Learned estimates of DFT results for known or invented materials (not simulated directly)

orthorhombic AuAg6CuIn2La12 (Amm2)
functional: ML-DFT-r2SCAN
enthalpy of formation: -0.33 eV per atom